- CsB<sub>3</sub>H<sub>8</sub>(100) (Pmn2<sub>1</sub>): ML-r2SCAN+rVV10 ionization energy 7.11 eV